| Crystal | Symmetry | System | Functional | Result |
|---|---|---|---|---|
| SnBe₁₃Te₁₄ | P3m1, #156 | at 300 K | ML-DFT-r2SCAN | isotopically pure lattice thermal conductivity 15 W/(m K) |
| Rh₃MnNa₃S₈ | R3̄m, #166 | at 300 K | ML-DFT-r2SCAN | isotopically pure lattice thermal conductivity 5 W/(m K) |
| Be₂CdSe₃ | Fdd2, #43 | at 300 K | ML-DFT-r2SCAN | isotopically pure lattice thermal conductivity 7 W/(m K) |
| Ga₄Ca₁₅Te₁₄Se₃S₁₀ | R3m, #160 | temperature: 300 | ML-r2SCAN+rVV10 | mean lattice thermal conductivity with one isotope of each element at 300 K by the Boltzmann equation in r2SCAN 1.5 W/(m K) |